Compound	Space group	Theory	G-modulus [GPa]
orthorhombic NbBaS	Pnma, no. 62	ML-DFT (r2SCAN)	28
CrV(PO4)2	P1	ML-r²SCAN+U	68
orthorhombic Sn$_{18}$AgAl$_{7}$Ca$_{2}$Sr$_{4}$	Pnma, no. 62	ML-DFT (r2SCAN)	27
triclinic Ag$_{13}$Al$_{20}$Zr$_{9}$	P1, no. 1	ML-DFT (r2SCAN)	62
In5P3Te2S	Pmm2	ML-DFT (r2SCAN)	21
tetragonal MnGe$_{4}$Se$_{5}$	I4, no. 79	ML-r²SCAN+rVV10	29
IrPtZn2	P4/mmm	ML-DFT (r2SCAN)	86
rhombohedral Sc$_{3}$LaCsTe$_{6}$	R32, no. 155	ML-r²SCAN+rVV10	18
monoclinic PdCuKSe$_{3}$	P2$_{1}$/m, no. 11	ML-DFT (r2SCAN)	15
CaTiO3	Pnma	ML-DFT (r2SCAN)	111
SrY2Fe6	P-3m1	ML-DFT (r2SCAN)	30
hexagonal Cu$_{2}$CoTi$_{6}$	P$\bar{6}$2m, no. 189	ML-DFT (r2SCAN)	47